Output of a DFT surrogate for materials that may not exist (not simulated directly)

* Ba3RhO6 [#148]: ML-DFT (r2SCAN) electron mass (in the ab plane) 3.9 m_e
* GdAgZnF6 [P-31c]: ML-DFT (r2SCAN) electron mass (in the ab plane) 0.56 m_e
* Sr3B7O13F [#161]: ML-DFT (r2SCAN) electron mass (in the ab plane) 0.65 m_e
* Ti2Fe3Te2 [#160]: ML-DFT (r2SCAN) electron mass (in the ab plane) 2.17 m_e
* ordered Cs0.5Li0.5F [#140]: ML-DFT (r2SCAN) electron mass (in the ab plane) 0.54 m_e
* ZrTi2Ni4As4 [#121]: ML-DFT (r2SCAN) electron mass (in the ab plane) 1.36 m_e
* ordered K1.5Na0.5BeCl4 [#164]: ML-DFT (r2SCAN) electron mass (in the ab plane) 0.44 m_e
* ZnMnFeF6 [#102]: ML-r²SCAN+U electron mass (in the ab plane) 0.50 m_e
* AuScTeO6 [#163]: ML-DFT (r2SCAN) electron mass (in the ab plane) 1.54 m_e
* Mg2O(OH)2 [#164]: ML-r²SCAN+rVV10 electron mass (in the ab plane) 0.43 m_e
* Si3Ir2S3 [#148]: ML-DFT (r2SCAN) electron mass (in the ab plane) 1.57 m_e
* Zn3MnTiO7 [P63/mmc]: ML-r²SCAN+U electron mass (in the ab plane) 1.42 m_e
* CrSO4 [#109]: ML-r²SCAN+U electron mass (in the ab plane) 2.54 m_e
* CsMg4SbAs2 [#123]: ML-r²SCAN+rVV10 electron mass (in the ab plane) 0.288 m_e
* CsK2Ag3Sb2 [R-3m]: ML-r²SCAN+rVV10 electron mass (in the ab plane) 0.238 m_e
* BaPtV2O8 [P-3m1]: ML-DFT (r2SCAN) electron mass (in the ab plane) 2.29 m_e
* scheelite-type lanthanum arsenate: ML-DFT (r2SCAN) electron mass (in the ab plane) 0.88 m_e
* Ba2TlO3I [P4/nmm]: ML-r²SCAN+rVV10 electron mass (in the ab plane) 0.31 m_e
* Na2Gd3In2Ga5O16 [P63/mmc]: ML-DFT (r2SCAN) electron mass (in the ab plane) 0.36 m_e
* KAl(NH2)4 [P4/n]: ML-r²SCAN+rVV10 electron mass (in the ab plane) 0.45 m_e
* Ni2Sn3S8 [#166]: ML-r²SCAN+rVV10 electron mass (in the ab plane) 0.65 m_e
* Ba4SiP4 [#137]: ML-r²SCAN+rVV10 electron mass (in the ab plane) 0.54 m_e
* Y2WS6 [P42/mnm]: ML-DFT (r2SCAN) electron mass (in the ab plane) 0.92 m_e
* Mg5In2Po4Ge2S8 [#121]: ML-r²SCAN+rVV10 electron mass (in the ab plane) 0.247 m_e
* (MnF2)(ClF5) [I4/m]: ML-r²SCAN+rVV10 electron mass (in the ab plane) 8.4 m_e
* Mn3Al21InGa7O28F4 [P-3m1]: ML-r²SCAN+rVV10 electron mass (in the ab plane) 0.49 m_e
* HoHTe [#187]: ML-DFT (r2SCAN) electron mass (in the ab plane) 0.36 m_e
* BaGeN2 [#122]: ML-DFT (r2SCAN) electron mass (in the ab plane) 0.56 m_e
* Hf3Sc6Fe8Sn3O30 [#146]: ML-r²SCAN+U electron mass (in the ab plane) 17.6 m_e
* K4TlCl5 [#139]: ML-r²SCAN+rVV10 electron mass (in the ab plane) 0.47 m_e
* RbHgRhF6 [#149]: ML-DFT (r2SCAN) electron mass (in the ab plane) 1.08 m_e
* ordered Cs2Rb0.5Li0.5Ca2F7 [#139]: ML-r²SCAN+rVV10 electron mass (in the ab plane) 0.52 m_e